{"compound": "barium lanthanum indate", "space_group": "Pca2_1", "system": "La-on-In antisite defect, in the growth that favours it most", "method": "ML-r2SCAN with HSE06 band edges", "remark": "further charges may be stable", "E_form (EF at midgap) [eV]": 0.78}
{"compound": "GaAl3N4", "space_group": "P63mc", "system": "interstitial H", "method": "an ML model of the study of a defect (r2SCAN, against HSE06's band edges, with one trapped carrier's self-interaction removed)", "remark": "further charges may be stable", "ΔEf of the defect at midgap under optimal growth conditions for its formation [eV]": 2.35}
{"compound": "Sr3Si2O7", "space_group": "P2_1/c", "system": "Ag replacing Si", "method": "an ML model of the study of a defect (r2SCAN, against HSE06's band edges)", "remark": "further charges may be stable", "ΔEf of the defect at midgap under optimal growth conditions for its formation [eV]": 2.57}
{"compound": "ordered In0.5Al0.5Te0.5Se0.5", "space_group": "R3m", "system": "Al vacancy, in the growth that favours it most", "method": "ML-r2SCAN with HSE06 band edges", "remark": "further charges may be stable", "E_form (EF at midgap) [eV]": 1.39}
{"compound": "α-magnesium sulfate", "system": "Al replacing Mg, in the growth that favours it most", "method": "ML-r2SCAN with HSE06 band edges", "remark": "further charges may be stable", "E_form (EF at midgap) [eV]": 1.74}
{"compound": "MgScW3N7", "space_group": "P21/c", "system": "Ti on Sc's site, in the growth that favours it most", "method": "ML-r2SCAN with HSE06 band edges", "remark": "further charges may be stable", "E_form (EF at midgap) [eV]": 0.00}
{"compound": "Ho6Th2Te3W12S22", "space_group": "C2/c", "system": "interstitial H, in the growth that favours it most", "method": "ML-r2SCAN+rVV10 with HSE06 band edges", "remark": "further charges may be stable", "E_form (EF at midgap) [eV]": 1.41}
{"compound": "Suzuki-type Na6CdCl8", "system": "interstitial H, in the growth that favours it most", "method": "ML-r2SCAN with HSE06 band edges", "remark": "further charges may be stable", "E_form (EF at midgap) [eV]": 1.79}
{"compound": "CaSn2F6", "space_group": "P-1", "system": "K replacing Ca, in the growth that favours it most", "method": "ML-r2SCAN+rVV10 with HSE06 band edges", "remark": "further charges may be stable", "E_form (EF at midgap) [eV]": 0.23}
{"compound": "Ga2GeSe", "space_group": "I-42d", "system": "Si replacing Ga, in the growth that favours it most", "method": "ML-r2SCAN with HSE06 band edges", "remark": "further charges may be stable", "E_form (EF at midgap) [eV]": 0.91}
{"compound": "Ni3MgO4", "space_group": "Cmmm", "system": "Ni vacancy, in the growth that favours it most", "method": "ML-r2SCAN with HSE06 band edges", "remark": "further charges may be stable", "E_form (EF at midgap) [eV]": 0.28}
{"compound": "copper(I) phosphate", "space_group": "Pmn2_1", "system": "O vacancy, in the growth that favours it most", "method": "ML-r2SCAN with HSE06 band edges", "remark": "further charges may be stable", "E_form (EF at midgap) [eV]": 1.43}